compound; space group; functional; remark; logarithmic volume derivative of the magnetic moment
PdMnGeF6; Cc, monoclinic; ML-r2SCAN+U; -; 0.00
CrWTa2; P4/mmm, tetragonal; ML-DFT (r2SCAN); -; 7.68
HfNiMnGe; F-43m, cubic; ML-DFT (r2SCAN); -; 1.14
Ca3Ti3NbB16Ru12; P-1, triclinic; ML-DFT (r2SCAN); -; 3.76
GaCoLa3S7; P63, hexagonal; ML-DFT (r2SCAN); -; 0.06
Be6NiSi2; P-62m, hexagonal; ML-DFT (r2SCAN); -; 1.81
CuAg3F6; P21/c, monoclinic; ML-DFT (r2SCAN); -; 0.03
Y5MgCo4; P4/mmm; ML-DFT (r2SCAN); -; 1.14
AgGd2KSe4; Cmcm, orthorhombic; ML-r2SCAN+rVV10; -; 0.01
ZnV2Sr2Te2O14; P21, monoclinic; ML-r2SCAN+U; -; 0.18
In2Pd2Mn3; C2/m, monoclinic; ML-DFT (r2SCAN); -; 0.44
In5MnIr; P4/mmm, tetragonal; ML-DFT (r2SCAN); -; 0.53
GaFe8Mn3; R3m, rhombohedral; ML-DFT (r2SCAN); -; 0.68
Pt11Cr9V6Ho4; Pmm2, orthorhombic; ML-DFT (r2SCAN); 4f moments left out; 1.33
Y3Mn8Si3Sb2Pd16; R-3m, rhombohedral; ML-DFT (r2SCAN); -; 0.35
Y3Rh2Ir; Cmmm; ML-DFT (r2SCAN); -; 5.90